Estimated by a model fitted to DFT

Crystal & Space group & System & Method & Remark & Result \\
\hline
monoclinic HfO2 & P21/c & single I atom replacing O and the O vacancy side by side & ML-estimated HSE06 & shallow levels aren't counted & E_C − ε(+1/-1) 0.82 eV \\
SiC & - & diffusing Mg interstitials in charge state +2, 4H & ML-estimated r2SCAN & - & hopping barrier for long-range diffusion 2.46 eV \\